ML estimates for real and hypothetical materials (not calculations):

ML-r2SCAN gives a (110)-oriented beta-SiB3 surface an E_vac − E_VBM of 5.03 eV.
ML-r2SCAN gives a (010)-oriented Al3BeAs3S surface [Pmn21, orthorhombic] an E_vac − E_VBM of 5.57 eV.
ML-r2SCAN+rVV10 gives the (11-1) surface of Li3PSe4 [C2] an E_vac − E_VBM of 5.52 eV.
ML-r2SCAN+rVV10 predicts that a (210)-oriented GaZn2AgS4 surface [Pmn21, orthorhombic] has an E_vac − E_VBM of 6.20 eV.
ML-r2SCAN+rVV10 predicts that a (111)-oriented HfGa2ZnS6 surface [C2/m, monoclinic] has an E_vac − E_VBM of 6.38 eV.
ML-r2SCAN+rVV10 gives a (122)-oriented Al2GeCN2 surface [P-1, triclinic] an E_vac − E_VBM of 5.23 eV.
ML-r2SCAN+U predicts that a (101)-oriented OsFeO4 surface [P-421m, tetragonal] has an E_vac − E_VBM of 6.04 eV.
ML-r2SCAN predicts that a (10-10)-oriented beta-C3N4 surface has an E_vac − E_VBM of 6.70 eV.